Ca$_{2}$MnTaO$_{6}$ (space group P$\bar{1}$, no. 2) by ML-HSE06, on the structure from r2SCAN+U -> electronic permittivity 4.49
Cs2KNb3O9 (space group Cmm2) by ML-DFT (r2SCAN) -> electronic permittivity 4.34
AgScSeS (space group R3m, no. 160) by ML-DFT (r2SCAN) -> electronic permittivity 8.01
CsKMoCl$_{6}$ (space group C2/c, no. 15) by ML-r2SCAN+U+rVV10 and HSE06 -> electronic permittivity 2.90
CuTa$_{2}$O$_{6}$ (copper(II) tantalate) (space group Immm, no. 71) by ML-DFT (r2SCAN) -> electronic permittivity by r2SCAN 5.95
NiAsO3 (space group P1) by ML-r2SCAN+U and HSE06 -> electronic permittivity 3.85
Sr$_{2}$AsF (space group R$\bar{3}$m, no. 166) by ML-DFT (r2SCAN) -> electronic permittivity 5.47
GaNb(PO$_{4}$)$_{2}$(SO$_{4}$) (space group P$\bar{1}$, no. 2) by ML-hybrid DFT (HSE06) -> electronic permittivity 2.88
Tl$_{4}$Se$_{3}$S$_{3}$ (space group C2, no. 5) by ML-hybrid DFT (HSE06) -> electronic permittivity 9.7
CsSn$_{2}$VBr$_{8}$ (space group P$\bar{1}$, no. 2) by ML-hybrid DFT (HSE06) -> electronic permittivity 4.25
Ac$_{6}$MoO$_{12}$ (space group R$\bar{3}$, no. 148) by ML-DFT (r2SCAN) -> electronic permittivity 4.41
Sr4Al2O6(O2) (space group P1) by ML-DFT (r2SCAN) -> electronic permittivity 3.12
Ca$_{2}$SeBr$_{2}$ (space group R$\bar{3}$m, no. 166) by ML-HSE06, on the structure from r2SCAN+rVV10 -> electronic permittivity in HSE06 3.65
Ba$_{3}$ScRhO$_{6}$ (space group R$\bar{3}$c, no. 167) by ML-DFT (r2SCAN) -> electronic permittivity by r2SCAN 4.79
In$_{7}$AlAs$_{8}$ (space group F$\bar{4}$3m, no. 216) by ML-DFT (r2SCAN) -> electronic permittivity by r2SCAN 12.1
NdY3S6 (space group I41/amd) by ML-hybrid DFT (HSE06) -> electronic permittivity 5.48
Ba$_{2}$TmInS$_{5}$ (space group Cmc2$_{1}$, no. 36) by ML-hybrid DFT (HSE06) -> electronic permittivity 5.14
Cu$_{2}$MnSiS$_{2}$Se$_{2}$ (space group C2, no. 5) by ML-DFT (r2SCAN) -> electronic permittivity by r2SCAN 7.40
LiBeBO$_{3}$ (space group P$\bar{1}$, no. 2) by ML-DFT (r2SCAN) -> electronic permittivity 2.61
NbTeSI2 (space group P-1) by ML-r2SCAN+rVV10 and PBEsol+U -> electronic permittivity 8.2
Li6Mg8O11 (space group Pmm2) by ML-hybrid DFT (HSE06) -> electronic permittivity 2.91
Sr3TaAs3O (space group Pnma) by ML-DFT (r2SCAN) -> electronic permittivity by r2SCAN 6.70
Sr$_{3}$GeO$_{4}$F$_{2}$ (space group Pnma, no. 62) by ML-hybrid DFT (HSE06) -> electronic permittivity 2.69
La$_{2}$ZrBeO$_{6}$ (space group P4/n, no. 85) by ML-PBEsol+U -> electronic permittivity 4.83
RbMgCuSeS (space group P-3) by ML-DFT (r2SCAN) -> electronic permittivity by r2SCAN 4.81
AgZn$_{3}$(CO$_{3}$)$_{4}$ (space group C2, no. 5) by ML-HSE06, on the structure from r2SCAN -> electronic permittivity in HSE06 4.14
SrC$_{2}$ (strontium carbide) (space group C2/m, no. 12) by ML-DFT (r2SCAN) -> electronic permittivity by r2SCAN 3.32
K3AlTlPd3Se5 (space group P-1) by ML-r2SCANh -> electronic permittivity 7.11
FrAcF$_{4}$ (space group P4/mmm, no. 123) by ML-hybrid DFT (HSE06) -> electronic permittivity 2.32
LaNiBSe$_{3}$S (space group Cc, no. 9) by ML-hybrid DFT (HSE06) -> electronic permittivity 7.81
Mg$_{6}$Al$_{6}$InAs$_{11}$ (space group C2/c, no. 15) by ML-r2SCAN and r2SCAN+rVV10 -> electronic permittivity 8.8
CsLaGa$_{4}$I$_{8}$ (space group Pnnm, no. 58) by ML-DFT (r2SCAN) -> electronic permittivity by r2SCAN 5.28